Estimated by a model fitted to DFT

estimated HSE06 gives Na in place of one Hf atom next to a vacant Hf site in monoclinic HfO2 in P21/c (remark: shallow levels aren't counted) an energy of the -5/-7 transition above the valence band top of 2.91 eV.

ML-estimated HSE06 predicts that a nearest-neighbor pair of an extra, interstitial C atom and Ge in place of one Zr atom in baddeleyite (ZrO2) (remark: shallow levels aren't counted) has a transition level for -2/-4 relative to the VBM of 4.48 eV.

estimated HSE06 gives the nearest-neighbour configuration of the Ni interstitial and Pd on the Si sublattice in diamond cubic Si (remark: shallow levels aren't counted) a 0/-1 thermodynamic level (from VBM) of 0.83 eV.

ML-HSE06 predicts that S on Ge's site next to Sn on Si's site in zinc-blende SiGe (an ordered alloy) (remark: shallow levels aren't counted) has a thermodynamic charge transition level (+2/+1) from the valence band of 0.5 eV.